Approximate values from a learned model for possibly hypothetical materials (not simulated directly)

With ML-r2SCAN with HSE06's shift, we obtain for As0.58Se0.35Ag0.07 glass (remark: a learned potential made the glass; this method failed a lab check) an estimated Tauc gap of 0.88 eV.

Calculations on InBO3(10-14) deposited on cubic GaN(110) with ML-r2SCAN+rVV10 with HSE06 band edges yield a valence offset (film less substrate) of -1.65 eV.

Calculations on monoclinic O3SiTi (C2) with ML-HSE06 yield an estimated band gap of 1.35 eV.

With ML-r2SCAN, we obtain for the (113) face of tetragonal BiTaTi6 (P4/mmm) a work function of 3.77 eV.

With ML-r2SCAN, we obtain for a La3W/a-HfSiO4 gate stack (remark: a learned potential made the glass) a unrelaxed work of separation of 2.55 J/m².

Calculations on a neutral Mg vacancy in YMgNi2Ga2 (P-3m1) (Mg-rich) with ML-r2SCAN yield a formation energy of 1.73 eV.

With ML-r2SCAN+rVV10, we obtain for 4H SiC(11-20) on P2/c ScTaO4(010), fit 2 (remark: this method failed a lab check) a work of separation of 2.70 J/m².

Calculations on single-layer WSe2/NbN(100) with ML-r2SCAN+rVV10 yield a unrelaxed work of separation of 0.89 J/m².

Calculations on HfVBr6 (P-31m) with ML-r2SCAN+U+rVV10 yield a hole mass of 21.0 m_e.

Calculations on Rb3TiCl6 (C2/c) with ML-r2SCAN+U+rVV10 yield an estimated band gap of 1.80 eV.

Calculations on the (10-1) face of monoclinic AgF5Ti (C2/c) (from the bulk band edges) with ML-HSE06 yield an ionization energy of 8.16 eV.

Calculations on the Rh(111)–ZrO2(−111) (baddeleyite structure) interface with ML-r2SCAN+rVV10 with HSE06 band edges yield an electron barrier of 2.03 eV.

Calculations on YOF(0001) with a MgPd(110) overlayer with ML-r2SCAN+rVV10 with HSE06 band edges (remark: this method failed a lab check) yield an electron barrier of 2.25 eV.

With ML-r2SCAN with HSE06 band edges, we obtain for a tin-site vacancy in rhombohedral Co2S3Sn3 (R-3) (in the growth that favours it most) (remark: further charges may be stable) a formation energy with Fermi level in mid gap of 1.78 eV.

Calculations on the LaScO3/La0.5Bi0.5Al0.5Ga0.5O3 interface on a (001) KTaO3 substrate with an ML model of a dielectric-dependent hybrid+SOC (remark: this method failed a lab check) yield a hole barrier from the first layer into the second of -0.44 eV.

With ML-r2SCAN, we obtain for orthorhombic B3NiTa2 (Fmmm) a mean linear thermal expansion at 300 K of 5.6 ppm/K.